Output of a DFT surrogate for real and hypothetical materials.

ML-DFT-r2SCAN gives CsInO₂ (R3̄m, #166) (at 300 K) an isotopically pure κ_ph of 5.9 W m⁻¹ K⁻¹.

ML-DFT-r2SCAN predicts that NiPd₅ (P4/mmm, #123) has a formation enthalpy of 0.00 eV atom⁻¹.